Estimated by a model fitted to DFT

At the ML-HSE06 level, a Co atom at an interstitial site beside P on the O site in litharge-type SnO shows a binding energy in the neutral charge state of 1.18 eV.
According to ML-estimated HSE06, the O_S-Cr_i pair in 2H-WS2 has a binding energy (positive if they attract) (O_S(0) + Cr_i(+1) → O_S–Cr_i(+1)) of 0.09 eV.